Rough figures, taken from calculations and perturbed at random

Calculations on Sc at the Hf position paired with W at the Hf position in m-hafnium(IV) oxide with approximate DFT-HSE06 yield a transition level above valence band (+2/+1) of -0.1 eV.
With approximate DFT-HSE06, we obtain for C at the Ga position paired with P at the N position in GaN (gallium mononitride) (remark: C_Ga–P_N(+1) can rearrange into a lower defect; C_Ga–P_N can rearrange into a lower defect) a binding energy (positive if they attract) (Fermi level at mid-gap) of 1.69 eV.
Calculations on Hf on Al's site next to a vacancy of Al in α-Al2O3 in R-3c with approximate DFT-HSE06 (remark: v_Al can rearrange into a lower defect) yield a binding energy (positive if they attract) (Hf_Al(+1) + v_Al(-2) → Hf_Al–v_Al(-1)) of 1.84 eV.
With approximate DFT-HSE06, we obtain for Al at the Si position paired with Cl at the C position in 4H-carborundum a binding energy (positive if they attract) (between neutral defects) of 3.35 eV.
With approximate DFT-HSE06, we obtain for Y at the Zr position paired with Y at the Zr position in monoclinic zirconium(IV) oxide in P21/c (remark: the host may rearrange around Y_Zr–Y_Zr(+2); the host may rearrange around Y_Zr–Y_Zr(+1)) a transition level above valence band (+2/+1) of 0.17 eV.